ML-r²SCAN gives Zr2CoCa2 [P4/mbm, tetragonal] a permittivity at 633 nm (ε2) of 18.5.

ML-r²SCAN gives Nb3AlC [Pm-3m, cubic] a permittivity at 633 nm (ε2) of 22.3.

ML-r²SCAN gives Ca3ScSi10W6 [P-3m1, trigonal] a permittivity at 633 nm (ε2) of 16.5.

ML-r²SCAN gives YAgZn11 [C2/m] a permittivity at 633 nm (ε2) of 26.5.

ML-r²SCAN gives Ta4V9InGa2Mo2 [R-3m, rhombohedral] a permittivity at 633 nm (ε2) of 29.2.

ML-r²SCAN predicts that Sr2GeGa2 [C2/m, monoclinic] has a permittivity at 633 nm (ε2) of 16.7.

ML-r²SCAN gives Sc2IrGa3 [Cm, monoclinic] a permittivity at 633 nm (ε2) of 19.0.

ML-r²SCAN gives HfZrPt6 [P63/mmc] a permittivity at 633 nm (ε2) of 29.7.

ML-r²SCAN predicts that Ca2Au4IrCu [Amm2, orthorhombic] has a permittivity at 633 nm (ε2) of 17.8.

ML-r²SCAN predicts that Sr3Zr4Cr3GaAu4 [Immm, orthorhombic] has a permittivity at 633 nm (ε2) of 18.5.

ML-r²SCAN gives SrRhPtGa2 [P4/nmm, tetragonal] a permittivity at 633 nm (ε2) of 18.5.

ML-r²SCAN predicts that NbTa2B4 [Immm] has a permittivity at 633 nm (ε2) of 19.1.

ML-r²SCAN gives LaPd7Cu5 [Imm2] a permittivity at 633 nm (ε2) of 19.9.

ML-r²SCAN predicts that LaNbRu2 [Fm-3m, cubic] has a permittivity at 633 nm (ε2) of 25.5.

ML-r²SCAN predicts that V5Ga [Cmmm, orthorhombic] has a permittivity at 633 nm (ε2) of 25.0.

ML-r²SCAN predicts that IrFe [R-3m, rhombohedral] has a permittivity at 633 nm (ε2) of 34.3.

ML-r²SCAN predicts that Ca2Mg4AlIn [Cmm2, orthorhombic] has a permittivity at 633 nm (ε2) of 22.9.

ML-r²SCAN gives ZrRuPtY [F-43m, cubic] a permittivity at 633 nm (ε2) of 13.9.

ML-r²SCAN predicts that Ca4SnIr4O14 [Ama2, orthorhombic] has a permittivity at 633 nm (ε2) of 1.2.

ML-r²SCAN predicts that Mn2HfSb [Fm-3m, cubic] has a permittivity at 633 nm (ε2) of 20.9.

ML-r²SCAN predicts that FeRuCo [I4mm] has a permittivity at 633 nm (ε2) of 31.0.

ML-r²SCAN predicts that La6Ag2Al [Immm, orthorhombic] has a permittivity at 633 nm (ε2) of 18.4.

ML-r²SCAN predicts that Dy8Ni7PdRuRh7 [P6_3/mmc, hexagonal] has a permittivity at 633 nm (ε2) of 25.2.

ML-r²SCAN gives Rh2HfGe [I4/mmm, tetragonal] a permittivity at 633 nm (ε2) of 22.7.

ML-r²SCAN+rVV10 gives TaNb3In8Bi12 [R-3m, rhombohedral] a permittivity at 633 nm (ε2) of 29.8.

ML-r²SCAN+rVV10 gives MgZr5Se8 [F-43m, cubic] a permittivity at 633 nm (ε2) of 2.9.

ML-r²SCAN+rVV10 gives Ca4Sb2Ge [I4/mmm, tetragonal] a permittivity at 633 nm (ε2) of 6.9.

ML-r²SCAN gives Sc8Ga2Al [Immm, orthorhombic] a permittivity at 633 nm (ε2) of 18.6.

ML-r²SCAN+rVV10 gives In3BiS2 [Pmn21] a permittivity at 633 nm (ε2) of 15.8.

ML-r²SCAN gives Hf4AlSiNi9Ru9 [P4/mmm, tetragonal] a permittivity at 633 nm (ε2) of 29.7.

ML-r²SCAN gives Ni2GaP [P2_1/c, monoclinic] a permittivity at 633 nm (ε2) of 21.8.

ML-r²SCAN predicts that Y2IrSi2 [C2/m, monoclinic] has a permittivity at 633 nm (ε2) of 14.5.